Estimated by a model fitted to DFT

Task: estimate the surrogate r2SCAN+rVV10 result for the Fm-3m silver(110)/F-43m gallium nitride (110) interface (remark: this method failed a lab check: work of separation).
Answer: interfacial work of separation 1.3 J/m^2

Q: What does surrogate r2SCAN+rVV10 give for Pmmn Cu3Al(100) on P-3m1 TiTe2(0001)?
A: The interfacial work of separation is 0.9 J/m^2.

Task: estimate the surrogate r2SCAN+rVV10 result for the Pm-3m scandium trialuminide (110)/Pm-3m NbIr3(110) interface.
Answer: interfacial work of separation 6.3 J/m^2

Q: What does surrogate r2SCAN+rVV10 give for C2/m Pt3Si(11-1) on P63/mmc MoTe2(0001) (remark: this method failed a lab check: work of separation)?
A: The interfacial work of separation is 1 J/m^2.

Q: What does surrogate r2SCAN+rVV10 give for the Fm-3m lithium iodide (110)/R-3 zinc metagermanate (0001) interface?
A: The interfacial work of separation is 0.7 J/m^2.

Q: What does surrogate r2SCAN+rVV10 give for the Pm-3m SrHg(100)/R-3m NaInSe2(10-14) interface (remark: this method failed a lab check: work of separation)?
A: The interfacial work of separation is 1.8 J/m^2.

Task: estimate the surrogate r2SCAN+rVV10 result for the I4/mmm diplatinum silicide (112)/Cmcm scandium monogermanide (010) interface.
Answer: interfacial work of separation 2.8 J/m^2

Task: estimate the surrogate r2SCAN+rVV10 result for the Pnma titanium monoboride (101)/P6_3/m praseodymium bromide (10-10) interface (remark: this method failed a lab check: work of separation).
Answer: interfacial work of separation 1.2 J/m^2

Task: estimate the surrogate r2SCAN+rVV10 result for the P-6m2 tantalum nitride (10-10)/I4/mmm tungsten disilicide (001) interface.
Answer: interfacial work of separation 2 J/m^2

Q: What does surrogate r2SCAN+rVV10 give for the R32 trinickel diselenide (10-11)/Im-3m potassium(100) interface?
A: The interfacial work of separation is 1.1 J/m^2.

Q: What does surrogate r2SCAN+rVV10 give for the Pm-3m NbIr3(100)/P6_3/mmc chromium aluminum carbide (0001) interface?
A: The interfacial work of separation is 5.9 J/m^2.

Task: estimate the surrogate r2SCAN+rVV10 result for the Pmmn ruthenium diboride (110)/P4_132 Mo3Al2C(110) interface.
Answer: interfacial work of separation 3.9 J/m^2